Estimates for ideal, clean interfaces

With estimated r2SCAN+rVV10, we obtain for monoclinic MgWO<sub>4</sub> (110) with a face-centered cubic Au (100) overlayer (remark: this method failed a lab check: work of separation) a work of separation of 0.48 J/m^2.

Calculations on orthorhombic SrSi<sub>6</sub>N<sub>8</sub> (110) with a hexagonal Nd (0001) overlayer with estimated r2SCAN+rVV10 (remark: this method failed a lab check: work of separation) yield a work of separation of 2.66 J/m^2.

With estimated r2SCAN+rVV10, we obtain for palmierite-type Ba<sub>3</sub>P<sub>2</sub>O<sub>8</sub> (01-15) with an orthorhombic IrGe (001) overlayer (remark: this method failed a lab check: work of separation) a work of separation of 0.84 J/m^2.

Calculations on orthorhombic Ti<sub>3</sub>B<sub>4</sub> (001) with a cubic CoSi (110) overlayer with estimated r2SCAN+rVV10 yield a work of separation of 3.6 J/m^2.

With estimated r2SCAN+rVV10, we obtain for defect chalcopyrite ZnIn<sub>2</sub>Te<sub>4</sub> (100) with a chalcopyrite MgGeAs<sub>2</sub> (001) overlayer a work of separation of 1.23 J/m^2.

Calculations on NaCl-type InTe (110) with a cubic Laves phase PrMg<sub>2</sub> (110) overlayer with estimated r2SCAN+rVV10 yield a work of separation of 1.99 J/m^2.

Calculations on Ca (001) on NaF (110) with estimated r2SCAN+rVV10 (remark: this method failed a lab check: a work of adhesion's change between two substrates) yield a work of separation of 0.71 J/m^2.

With estimated r2SCAN+rVV10, we obtain for monoclinic HfZrO<sub>4</sub> (102) [ferroelectric hafnia (210)] with a hexagonal GaN (11-20) overlayer a work of separation of 1.58 J/m^2.

Calculations on P63mc MgTe(10-10) on Fdd2 Ba3P4(010) with estimated r2SCAN+rVV10 yield a work of separation of 0.79 J/m^2.

Calculations on R-3m RbErS2(0001) on I222 Ag2BaSnSe4(010) with estimated r2SCAN+rVV10 yield a work of separation of 0.33 J/m^2.

With estimated r2SCAN+rVV10, we obtain for P6/mmm AlB2(10-12) on Cmcm NaAlF4(010) (remark: this method failed a lab check: work of separation) a work of separation of 0.44 J/m^2.

Calculations on antiferroelectric PbZrO<sub>3</sub> (001) with a trigonal Ag<sub>2</sub>F (10-10) overlayer with estimated r2SCAN+rVV10 (remark: this method failed a lab check: work of separation) yield a work of separation of 1.39 J/m^2.